Surrogate-model predictions

a CoAl(100)/cubic ZrO2(110) junction was studied in ML-estimated r²SCAN+rVV10 (remark: this method failed a lab check: work of separation), where its work of separation equals 2.52 J/m².

an InI(010)/AlN(10-10) junction was studied in ML-estimated r²SCAN+rVV10, where its work of separation equals 0.95 J/m².

Within ML-estimated r²SCAN+rVV10, the interface between Al(111) and NaTaO3(120) (remark: this method failed a lab check: a work of adhesion's change between two substrates) is found to have a work of separation of 0.91 J/m².

I-4 ZnGa2S4(100) on P63/mmc LiO(0001) was studied in ML-estimated r²SCAN+rVV10, where its work of separation equals 0.38 J/m².

a Zr(0001)/AlP(110) junction was studied in ML-estimated r²SCAN+rVV10 (remark: this method failed a lab check: work of separation), where its work of separation equals 2.56 J/m².

Cmcm YGe(010) on P42/mnm GeO2(100) was studied in ML-estimated r²SCAN+rVV10 (remark: this method failed a lab check: work of separation), where its work of separation equals 2.45 J/m².

a TaB2(0001)/NbAs(101) junction was studied in ML-estimated r²SCAN+rVV10, where its work of separation equals 4.21 J/m².

Within ML-estimated r²SCAN+rVV10, a cubic TaN(100)/LiO(10-10) junction (remark: this method failed a lab check: work of separation) is found to have a work of separation of 4.52 J/m².